This document contains no calculations or measurements, only machine-learned estimates of what each named method would give. Some random noise has been added.

Checked the surrogate HSE06 hybrid DFT pairing energy (positive if bound) for neutral pair from neutral constituents for the Va(Al)-Mnᵢ associate in 2H-aluminium nitride and got about 10.0 eV.
Within the surrogate HSE06 hybrid DFT approximation, the binding energy Eb for neutral pair from neutral constituents (positive means attraction) for the H_O–Ca_Hf center in o-HfO2 (Pca21, orthorhombic) takes the value 1.63 eV.
The short answer is that the surrogate HSE06 hybrid DFT pair binding energy for a defect pair in 1L-WS2 with tantalum occupying one W site next to a single carbon atom replacing S (remark: all defects neutral) is 0.6 eV.
Entry for the (Auᵢ–Cl_{S}) defect complex in zinc-blende ZnS: surrogate HSE06 hybrid DFT binding energy Eb for neutral defects (positive means attraction) = about 1.85 eV.
With surrogate HSE06 hybrid DFT, the binding energy (positive if they attract) (between neutral defects) for Au on Ga's site next to Pt on Ga's site in β-Ga2O3 (C2/m) is 0.05 eV.
In this work, the complex binding energy (neutral defects, positive if bound) for a pair made of O-site N and F in an interstitial position in α-quartz GeO2 at the surrogate HSE06 hybrid DFT level is 2.7 eV.
